compound, method, remark, static relative permittivity ε_r
"a-Ti-Te-As (33 at.% Te and 31 at.% As, balance Ti)", ML-r²SCAN, a learned potential made the glass, 23.1
amorphous S50Zn31Ge19 oxide, ML-r²SCAN, a learned potential made the glass, 6.91
"a-Se-Sb-In (8 at.% Sb and 8 at.% In, balance Se)", ML-r²SCAN, a learned potential made the glass, 14.1
"a-Se-Nb-Te (18 at.% Nb and 13 at.% Te, balance Se)", ML-r²SCAN, a learned potential made the glass, 15.7
amorphous Nb61P39 oxide, ML-r²SCAN, a learned potential made the glass, 14.9
amorphous Al53Si36Zr11 oxide, ML-r²SCAN, a learned potential made the glass, 7.5
amorphous Ge13Sb4Se59S24, ML-r²SCAN, a learned potential made the glass, 7.9
amorphous tantalum titanium gallium oxide (Ta0.84Ti0.1Ga0.06O2.39), ML-r²SCAN, a learned potential made the glass, 18.8